Surrogate-model predictions for known or invented materials.

| crystal | symmetry | system | method | remark | result |
|---|---|---|---|---|---|
| ordered Mg0.25Cd0.75Se | P-43m | Se_i center, in the growth regime where the defect forms most readily | ML-r²SCAN with HSE06 band edges | further charges may be stable | defect formation energy at mid-gap 1.5 eV |
| Ba4Cu3Mn2O4S4 | P4mm | - | ML-DFT-r2SCAN | - | bulk elastic modulus 75 GPa |
| (111) Hf3TaRu4 surface | P4/mmm | - | ML-DFT-r2SCAN | - | E_vac − EF 4.0 eV |
| Ti0.7Ga0.3O1.03Zn0.44/4H-SiC interface | - | - | ML-r²SCAN with hybrid band edges | a learned potential made the glass; this method failed a lab check | conduction-edge offset (Ti0.7Ga0.3O1.03Zn0.44 minus 4H-SiC) -0.4 eV |